Machine-learning estimates, not calculations

A pair made of a substitutional As dopant and a Na interstitial defect in diamond cubic Si (space group No. 227) was studied in ML-predicted HSE06, where its binding energy (positive if they attract) (As_Si(+1) + Na_i(+1) + 2 e⁻ → As_Si–Na_i(0)) equals 0.09 eV.

A pair made of Fe replacing La and a Mn interstitial defect in hexagonal La2O3 was studied in ML-estimated HSE06, where its binding energy (positive if they attract) (Fe_La(-1) + Mn_i(0) → Fe_La–Mn_i(-1)) equals 1.05 eV.

Al on Zn's site next to Mg on Zn's site in ZnTe (space group F-43m) was studied in surrogate HSE06, where its binding energy (positive if they attract) (Fermi level at mid-gap) equals 0.07 eV.

A pair made of Mo replacing Hf and a Co interstitial defect in monoclinic HfO2 was studied in ML-predicted HSE06, where its binding energy (positive if they attract) (Mo_Hf(+1) + Co_i(+1) → Mo_Hf–Co_i(+2)) equals 0.03 eV.

A pair made of C replacing Al and a Ni interstitial defect in alpha-Al2O3 (space group No. 167) was studied in ML-estimated HSE06, where its binding energy (positive if they attract) (C_Al(+1) + Ni_i(0) → C_Al–Ni_i(+1)) equals 2.63 eV.

Within surrogate HSE06, a pair made of Al replacing Mo and a Cu interstitial defect in 2H-MoS2 is found to have a binding energy (positive if they attract) (Al_Mo(-3) + Cu_i(+1) → Al_Mo–Cu_i(-2)) of 1.68 eV.

Within estimated HSE06, a pair made of Ag replacing Zn and an O monovacancy in ZnGaInO4 (space group No. 10) (an ordered alloy) is found to have a binding energy (positive if they attract) (Ag_Zn(-1) + v_O(0) → Ag_Zn–v_O(-1)) of 0.82 eV.

Within surrogate HSE06, a pair made of Ta replacing Cd and a N interstitial defect in zinc blende CdTe (space group No. 216) is found to have a binding energy (positive if they attract) (Fermi level at the conduction band's bottom) of 0.77 eV.